Formula  Space group  Functional  Magnetic moment [μB per atom]
HfAl5ZnO10  P3_121, #152  ML-r2SCAN  0.001
Ca2Rh4PtB4  Fmmm, #69  ML-r2SCAN  0.000
Cs6YZrSn3HgSb7  P-1, #2  ML-r2SCAN  0.000
SrIn2O4  R3m, #160  ML-HSEsol  0.000
Li2MgSiS2Se2  C2/m, #12  ML-r2SCAN  0.000
Cr2InCu2Si  P2/c, #13  ML-PBEsol  0.000
Ta2Ga2BAsO12  P2_1, #4  ML-r2SCAN+U  0.000
Ba2MoO4(O2)  P2_1/c, #14  ML-r2SCAN+rVV10  0.000
Mn2Ni2N3  P-6m2  ML-r2SCAN  0.001
NaSr4SiS4  I-4, #82  ML-vdW-DF-cx  0.000
Y14Co3Si21Ag14W  P-3m1, #164  ML-r2SCAN  0.001
KYbSiO4  Pnma, #62  ML-r2SCAN  0.149